- Si2B11P (Cm), Nb on Si's site: an ML model of the study of a defect (r2SCAN, against HSE06's band edges) (remark: further charges may be stable) formation energy of the defect with the Fermi level at mid-gap, under growth conditions that favour it 3.6 eV
- monoclinic BaTe4O9 (C2/c, no. 15), Lu substituting for Ba (Lu_Ba), in the growth that favours it most: ML-r2SCAN with HSE06 band edges (remark: further charges may be stable) formation energy for E_F in the middle of the band gap 1.7 eV
- orthorhombic LiBaP3O9 (P212121, no. 19), O vacancy (V_O), in the growth that favours it most: ML-r2SCAN with HSE06 band edges (remark: further charges may be stable) formation energy for E_F in the middle of the band gap 1.1 eV
- InAl7Sb8 (F-43m), interstitial H, in the growth that favours it most: ML-r2SCAN+rVV10 with HSE06 band edges (remark: further charges may be stable) formation energy for E_F in the middle of the band gap 1.6 eV
- monoclinic Mg2Sn2As3P (C2, no. 5), Al substituting for Mg (Al_Mg), in the growth that favours it most: ML-r2SCAN+rVV10 with HSE06 band edges (remark: further charges may be stable) formation energy for E_F in the middle of the band gap 0.3 eV
- triclinic Ba8Y2MgAl2Sb10 (P1, no. 1), vanadium substituting for Y: an ML model of the study of a defect (r2SCAN+rVV10, against HSE06's band edges) (remark: further charges may be stable) formation energy of the defect with the Fermi level at mid-gap, under growth conditions that favour it 1.1 eV
- Ca5ZnO6 (C2/m), La on Ca's site, in the growth that favours it most: ML-r2SCAN with HSE06 band edges (remark: further charges may be stable) formation energy for E_F in the middle of the band gap 0.1 eV
- sanbornite (barium disilicate), Sn substituting for Si (Sn_Si), in the growth that favours it most: ML-r2SCAN with HSE06 band edges (remark: further charges may be stable) formation energy for E_F in the middle of the band gap 1.5 eV
- monoclinic zinc diphosphide (ZnP2) (P21/c, no. 14), Ge substituting for P (Ge_P), in the growth that favours it most: ML-r2SCAN with HSE06 band edges (remark: further charges may be stable) formation energy for E_F in the middle of the band gap 0.9 eV
- rocksalt nickel(II) oxide, P interstitial defect (P_i): an ML model of the study of a defect (r2SCAN, against HSE06's band edges) (remark: further charges may be stable) formation energy of the defect with the Fermi level at mid-gap, under growth conditions that favour it 7.5 eV
- orthorhombic Cu2BeSiSe4 (Pmn21, no. 31), H interstitial defect (H_i): an ML model of the study of a defect (r2SCAN, against HSE06's band edges) (remark: further charges may be stable) formation energy of the defect with the Fermi level at mid-gap, under growth conditions that favour it 1.5 eV
- monoclinic Mg2SnSiP4 (Pc, no. 7), Si vacancy (V_Si), in the growth that favours it most: ML-r2SCAN+rVV10 with HSE06 band edges (remark: further charges may be stable) formation energy for E_F in the middle of the band gap 1.9 eV
- PdSiSe3 (C2/m), interstitial H: an ML model of the study of a defect (r2SCAN+rVV10, against HSE06's band edges) (remark: further charges may be stable) formation energy of the defect with the Fermi level at mid-gap, under growth conditions that favour it 1.3 eV
- triclinic titanium niobium oxide (TiNb2O7) (P1, no. 1), F substituting for O (F_O), in the growth that favours it most: ML-r2SCAN with HSE06 band edges (remark: further charges may be stable) formation energy for E_F in the middle of the band gap -1.3 eV
- Cs6Mg3Be3FeAs10 (P21/c), Mg on As's site, in the growth that favours it most: ML-r2SCAN+rVV10 with HSE06 band edges (remark: further charges may be stable) formation energy for E_F in the middle of the band gap 2.3 eV
- orthorhombic Zn11SnS12 (Pbcm, no. 57), Sb substituting for Zn (Sb_Zn), in the growth that favours it most: ML-r2SCAN+rVV10 with HSE06 band edges (remark: further charges may be stable) formation energy for E_F in the middle of the band gap 1.6 eV
- tetragonal ordered Ga0.5Al0.5P (P-4m2, no. 115), Mg substituting for Ga (Mg_Ga), in the growth that favours it most: ML-r2SCAN with HSE06 band edges (remark: further charges may be stable) formation energy for E_F in the middle of the band gap 0.5 eV
- hexagonal rubidium magnesium fluoride (RbMgF3) (P63/mmc, no. 194), Br substituting for Mg (Br_Mg), in the growth that favours it most: ML-r2SCAN with HSE06 band edges (remark: further charges may be stable) formation energy for E_F in the middle of the band gap 2.9 eV
- weberite-type Y3TaO7 (C2221, no. 20), Zn substituting for Y (Zn_Y): an ML model of the study of a defect (r2SCAN, against HSE06's band edges, with one trapped carrier's self-interaction removed) (remark: further charges may be stable) formation energy of the defect with the Fermi level at mid-gap, under growth conditions that favour it 0.5 eV
- Ti2Nb4Cr2O11 (P3), N on O's site, in the growth that favours it most: ML-r2SCAN with HSE06 band edges (remark: further charges may be stable) formation energy for E_F in the middle of the band gap 0.6 eV
- A-type dysprosia, N substituting for O (N_O), in the growth that favours it most: ML-r2SCAN with HSE06 band edges (remark: further charges may be stable) formation energy for E_F in the middle of the band gap 0.9 eV
- monoclinic Ag2In2SeS3 (C2, no. 5), Mn substituting for In (Mn_In), in the growth that favours it most: ML-r2SCAN+rVV10 with HSE06 band edges (remark: further charges may be stable) formation energy for E_F in the middle of the band gap 0.5 eV
- ZnSe (F-43m), interstitial Ge: an ML model of the study of a defect (r2SCAN, against HSE06's band edges) (remark: further charges may be stable) formation energy of the defect with the Fermi level at mid-gap, under growth conditions that favour it 3.3 eV
- Sr2MgAs2 (Cmc21), Mo on As's site, in the growth that favours it most: ML-r2SCAN+rVV10 with HSE06 band edges (remark: further charges may be stable) formation energy for E_F in the middle of the band gap 2.5 eV
- K3BSe3 (P63/m), Be on B's site, in the growth that favours it most: ML-r2SCAN with HSE06 band edges (remark: further charges may be stable) formation energy for E_F in the middle of the band gap 0.2 eV
- tetragonal Ba2OTe (P4/nmm, no. 129), N substituting for O (N_O), in the growth that favours it most: ML-r2SCAN+rVV10 with HSE06 band edges (remark: further charges may be stable) formation energy for E_F in the middle of the band gap 1.4 eV
- trigonal barium selenide (BaSe) (P3221, no. 154), Ba self-interstitial (Ba_i), in the growth that favours it most: ML-r2SCAN+rVV10 with HSE06 band edges (remark: further charges may be stable) formation energy for E_F in the middle of the band gap 1.4 eV
- Yb2Sn2O7 (Fd-3m), interstitial Sn, in the growth that favours it most: ML-r2SCAN with HSE06 band edges (remark: further charges may be stable) formation energy for E_F in the middle of the band gap 3.5 eV
- orthorhombic Ba4SrAs4 (Cmce, no. 64), As-on-Ba antisite defect (As_Ba), in the growth that favours it most: ML-r2SCAN+rVV10 with HSE06 band edges (remark: further charges may be stable) formation energy for E_F in the middle of the band gap 1.8 eV
- tetragonal ordered ZnSe0.75S0.25 (I-42m, no. 121), H interstitial defect (H_i), in the growth that favours it most: ML-r2SCAN with HSE06 band edges (remark: further charges may be stable) formation energy for E_F in the middle of the band gap 2.0 eV
- orthorhombic CoGeTe (Pbca, no. 61), N substituting for Te (N_Te), in the growth that favours it most: ML-r2SCAN with HSE06 band edges (remark: further charges may be stable) formation energy for E_F in the middle of the band gap 4.8 eV
- rhombohedral GaAlO3 (R32, no. 155), Mg substituting for Al (Mg_Al), in the growth that favours it most: ML-r2SCAN with HSE06 band edges (remark: further charges may be stable) formation energy for E_F in the middle of the band gap 0.4 eV